Estimates for ideal, clean interfaces

film of AlP(100) on cubic PbTiO3(110) | estimated r²SCAN+rVV10 | interface separation energy 1.36 J/m²
P63/mmc Ho(0001) on Fdd2 Ba3P4(010) | estimated r²SCAN+rVV10 (remark: this method failed a lab check: work of separation) | interface separation energy 1.76 J/m²
Pm-3m SrHg(100) on Cmcm AgCuS(010) | estimated r²SCAN+rVV10 (remark: this method failed a lab check: work of separation) | interface separation energy 2.11 J/m²
film of ZnF2(101) on SrTa4O11(11-22) | estimated r²SCAN+rVV10 | interface separation energy 0.82 J/m²